the B1 NdS (100)/cubic RbI (100) contact was studied in ML-r²SCAN+rVV10 with HSE06 band edges (remark: this method failed a lab check; 4f levels left out), where its n-SBH equals 0.4 eV.